Machine-learning estimates, not calculations

Q: What does ML-HSE06 give for antisite As on the Ga sublattice next to Be incorporated on the Ga sublattice (As_{Ga}–Be_{Ga}) in zinc blende gallium arsenide?
A: The binding energy (positive if they attract) (As_Ga(0) + Be_Ga(-1) → As_Ga–Be_Ga(-1)) is 0.07 eV.

Q: What does surrogate HSE06 give for Cd incorporated on the In sublattice next to interstitial Na (Cd_{In}–Na_{i}) in cubic indium phosphide (F-43m)?
A: The binding energy (positive if they attract) (between neutral defects) is 1.78 eV.

Q: What does ML-estimated HSE06 give for Nb on Si's site next to Zn on Si's site in alpha-quartz SiO2 (P3221)?
A: The binding energy (positive if they attract) (Nb_Si(+1) + Zn_Si(-1) → Nb_Si–Zn_Si(0)) is 1.6 eV.

Q: What does ML-HSE06 give for In incorporated on the Ga sublattice next to interstitial Ni (In_{Ga}–Ni_{i}) in β-gallium oxide (C2/m)?
A: The binding energy (positive if they attract) (In_Ga(0) + Ni_i(0) → In_Ga–Ni_i(0)) is 0.13 eV.

Task: estimate the surrogate HSE06 result for Cl incorporated on the O sublattice next to interstitial C (Cl_{O}–C_{i}) in B4 zinc oxide.
Answer: binding energy (positive if they attract) (Cl_O(+1) + C_i(+2) → Cl_O–C_i(+3)) -1.44 eV

Q: What does estimated HSE06 give for W incorporated on the Cd sublattice next to a Te vacancy defect (W_{Cd}–Vac_{Te}) in zinc blende cadmium telluride?
A: The binding energy (positive if they attract) (W_Cd(0) + v_Te(+2) → W_Cd–v_Te(+2)) is 0.37 eV.

Task: estimate the ML-predicted HSE06 result for B incorporated on the Zr sublattice next to interstitial vanadium in monoclinic zirconia.
Answer: binding energy (positive if they attract) (between neutral defects) 4.76 eV

Task: estimate the estimated HSE06 result for S incorporated on the O sublattice next to Si incorporated on the In sublattice (S_{O}–Si_{In}) in IGZO (InGaZnO4) (P2/m) (alloy with ordered site occupancy).
Answer: binding energy (positive if they attract) (S_O(0) + Si_In(+1) → S_O–Si_In(+1)) 0.22 eV

Q: What does estimated HSE06 give for Si on Hf's site next to interstitial Li in monoclinic HfO2 (P21/c)?
A: The binding energy (positive if they attract) (between neutral defects) is 1.8 eV.

Q: What does ML-HSE06 give for Se on a lattice site next to interstitial F (Se_{Si}–F_{i}) in silicon-I?
A: The binding energy (positive if they attract) (Se_Si(+1) + F_i(-1) → Se_Si–F_i(0)) is 1.09 eV.

Task: estimate the estimated HSE06 result for Ge incorporated on the La sublattice next to Hf incorporated on the Al sublattice (Ge_{La}–Hf_{Al}) in rhombohedral lanthanum aluminate.
Answer: binding energy (positive if they attract) (Fermi level at mid-gap) 0.25 eV

Task: estimate the ML-estimated HSE06 result for Mg on a lattice site next to Te on a lattice site (Mg_{C}–Te_{C}) in cubic diamond (carbon).
Answer: binding energy (positive if they attract) (Mg_C(-2) + Te_C(0) → Mg_C–Te_C(-2)) 2.16 eV

Q: What does surrogate HSE06 give for W on C's site next to interstitial H in 4H-SiC (P63mc)?
A: The binding energy (positive if they attract) (W_C(+1) + H_i(-1) → W_C–H_i(0)) is 1.51 eV.

Q: What does surrogate HSE06 give for Al on Mo's site next to Nb on Mo's site in 2H-MoS2 (P63/mmc)?
A: The binding energy (positive if they attract) (Al_Mo(-2) + Nb_Mo(-1) → Al_Mo–Nb_Mo(-3)) is -0.85 eV.

Task: estimate the ML-predicted HSE06 result for Hf on Ti's site next to K on Ti's site in anatase TiO2 (I41/amd).
Answer: binding energy (positive if they attract) (Hf_Ti(0) + K_Ti(-3) → Hf_Ti–K_Ti(-3)) -0.01 eV

Q: What does ML-predicted HSE06 give for Nb on a lattice site next to Te on a lattice site (Nb_{Ge}–Te_{Ge}) in diamond-cubic germanium?
A: The binding energy (positive if they attract) (Fermi level at mid-gap) is 0.54 eV.

Task: estimate the ML-predicted HSE06 result for As on In's site next to interstitial vanadium (V, which isn't a vacancy) in bixbyite In2O3 (Ia-3).
Answer: binding energy (positive if they attract) (As_In(+1) + vanadium_i(+2) → As_In–vanadium_i(+3)) 0.79 eV

Task: estimate the ML-predicted HSE06 result for Ge incorporated on the Ga sublattice next to interstitial Li (Ge_{Ga}–Li_{i}) in wurtzite gallium nitride.
Answer: binding energy (positive if they attract) (Ge_Ga(+1) + Li_i(+1) → Ge_Ga–Li_i(+2)) -0.48 eV

Task: estimate the ML-estimated HSE06 result for Ta incorporated on the Sn sublattice next to interstitial Co (Ta_{Sn}–Co_{i}) in tetragonal rutile tin dioxide.
Answer: binding energy (positive if they attract) (between neutral defects) -0.32 eV

Task: estimate the surrogate HSE06 result for Ga on Hf's site next to Zn on Si's site in HfSiO4 (I41/amd).
Answer: binding energy (positive if they attract) (between neutral defects) 1.05 eV

Task: estimate the estimated HSE06 result for Se incorporated on the N sublattice next to Te incorporated on the N sublattice (Se_{N}–Te_{N}) in disilicon dinitride oxide (Si2N2O) (Cmc21).
Answer: binding energy (positive if they attract) (Fermi level at the conduction band's bottom) -0.15 eV

Q: What does ML-HSE06 give for Si incorporated on the Ca sublattice next to Y incorporated on the Ca sublattice (Si_{Ca}–Y_{Ca}) in fluorite calcium fluoride?
A: The binding energy (positive if they attract) (between neutral defects) is 1.19 eV.

Task: estimate the surrogate HSE06 result for Sr incorporated on the Y sublattice next to Sr incorporated on the Y sublattice (Sr_{Y}–Sr_{Y}) in bixbyite yttrium oxide.
Answer: binding energy (positive if they attract) (Sr_Y(-1) + Sr_Y(0) → Sr_Y–Sr_Y(-1)) 0.2 eV

Q: What does estimated HSE06 give for C on S's site next to Li on Zn's site in zinc-blende ZnS (F-43m)?
A: The binding energy (positive if they attract) (C_S(-2) + Li_Zn(-1) → C_S–Li_Zn(-3)) is -1.34 eV.